Cs3Bi2Br6Cl3 in P-3m1 / ML-r2SCAN + spin-orbit coupling / spin-splitting strength α in the conduction band: 0.0000 eV Å